Surrogate-model predictions

Task: estimate the surrogate HSE06 result for a nearest-neighbor pair of a vacant oxygen site and substitutional lithium on the hafnium sublattice in polar orthorhombic HfO2.
Answer: complex binding energy for total charge -2 1.37 eV

Task: estimate the estimated HSE06 result for the nearest-neighbour pair of the Na_Al substitutional defect and the F_O substitutional defect in θ-Al2O3 (C2/m).
Answer: defect-pair binding energy for F_O(+1) + Na_Al(0) → F_O–Na_Al(+1) 1.02 eV